Estimates, from a fitted model

# ML-estimated refractive index; ML-estimated thermal conductivity [W m⁻¹ K⁻¹]; ML-estimated polycrystalline shear modulus [GPa]
CoSbF$_6$ is 1.5 2.09 19.1
Ti2N2O is 3.2 7.7 90
BaCl$_2$F$_8$ is 1.5 0.77 6.6
CsY3F10 is 1.5 2.25 36.2
LiSeNO$_2$ is 1.8 2.04 16.9
Sn<sub>2</sub>ReGa<sub>4</sub>ClO<sub>12</sub> is 1.9 4.03 40.3
Cs$_2$PtI$_2$Cl$_4$ is 2.1 0.56 7.0
LiBiSi2O6 is 1.8 2.00 43.3